Estimates for ideal, clean interfaces

R-3m MoB2(10-14) on Fm-3m LaSe(100) by ML-r²SCAN+rVV10 => work per unit area to separate the interface into two free surfaces 2 J/m²
Al (110) on a Bi2O2Te (103) substrate by ML-r²SCAN+rVV10 (remark: this method failed a lab check: work of separation) => work per unit area to separate the interface into two free surfaces 1.21 J/m²
Sr (10-10) on a ThN (111) substrate by ML-r²SCAN+rVV10 => work per unit area to separate the interface into two free surfaces 1.54 J/m²
Pt3Ge (101) on a CoAl (110) substrate by ML-r²SCAN+rVV10 => work per unit area to separate the interface into two free surfaces 3.65 J/m²
Im-3m K(111) on R-3m YOF(01-12) by ML-r²SCAN+rVV10 (remark: this method failed a lab check: work of separation) => work per unit area to separate the interface into two free surfaces 0.52 J/m²
CuZn (110)/rhombohedral perovskite-structured LaAlO3 (10−10) stack by ML-r²SCAN+rVV10 (remark: this method failed a lab check: a work of adhesion's change between two substrates) => reversible work per unit area to separate the interface into two free surfaces 0.82 J/m²
Cmcm ScGe(111) on C2/m CuAl(11-2) by ML-r²SCAN+rVV10 => work per unit area to separate the interface into two free surfaces 2.18 J/m²
ScPd3 (111) on a ZnPdF6 (0001) substrate by ML-r²SCAN+rVV10 (remark: this method failed a lab check: work of separation) => work per unit area to separate the interface into two free surfaces 3.97 J/m²
I4/mmm TiAl3(101) on I41/a HfGeO4(001) by ML-r²SCAN+rVV10 (remark: this method failed a lab check: work of separation) => work per unit area to separate the interface into two free surfaces 2.21 J/m²
P63/mmc Ru(0001) on R-3c AlF3(11-20) by ML-r²SCAN+rVV10 (remark: this method failed a lab check: work of separation) => work per unit area to separate the interface into two free surfaces 0.44 J/m²
ScPd3 (110) on a ScAuSn (110) substrate by ML-r²SCAN+rVV10 (remark: this method failed a lab check: work of separation) => work per unit area to separate the interface into two free surfaces 3.11 J/m²
bcc W (110) on an YScO3 (001) substrate by ML-r²SCAN+rVV10 (remark: this method failed a lab check: work of separation) => work per unit area to separate the interface into two free surfaces 2.38 J/m²
YI3 (0001) on a LiO (10-10) substrate by ML-r²SCAN+rVV10 => work per unit area to separate the interface into two free surfaces 0.2 J/m²
In (101) on a CsAgO (100) substrate by ML-r²SCAN+rVV10 (remark: this method failed a lab check: work of separation) => work per unit area to separate the interface into two free surfaces 0.51 J/m²
Mo2B (001) on a ZnGa2Se4 (100) substrate by ML-r²SCAN+rVV10 (remark: this method failed a lab check: work of separation) => work per unit area to separate the interface into two free surfaces 2.22 J/m²
P3121 BaZnO2(01-12) on Fd-3m ZnGa2O4(100) by ML-r²SCAN+rVV10 => work per unit area to separate the interface into two free surfaces 2.16 J/m²
NbAs (001) on a Gd2BiO2 (101) substrate by ML-r²SCAN+rVV10 => work per unit area to separate the interface into two free surfaces 2.3 J/m²
Hf5Ge3 (0001) on a Zr5Al3C (0001) substrate by ML-r²SCAN+rVV10 => work per unit area to separate the interface into two free surfaces 4.61 J/m²
bcc W (110) on an YIr2 (111) substrate by ML-r²SCAN+rVV10 => work per unit area to separate the interface into two free surfaces 4.39 J/m²
Fd-3m Si(100) on Cmce FeSi2(110) by ML-r²SCAN+rVV10 => work per unit area to separate the interface into two free surfaces 2.24 J/m²
PbI2 (0001) on a SrSb2O6 (11-20) substrate by ML-r²SCAN+rVV10 => work per unit area to separate the interface into two free surfaces 0.34 J/m²
HfRu (110) on a V2GaC (0001) substrate by ML-r²SCAN+rVV10 => work per unit area to separate the interface into two free surfaces 4.84 J/m²
Fm-3m Au(110) on P2/c ScNbO4(110) by ML-r²SCAN+rVV10 (remark: this method failed a lab check: work of separation) => work per unit area to separate the interface into two free surfaces 0.74 J/m²
CdUO4 (010) on an AgInS2 (110) substrate by ML-r²SCAN+rVV10 => work per unit area to separate the interface into two free surfaces 0.62 J/m²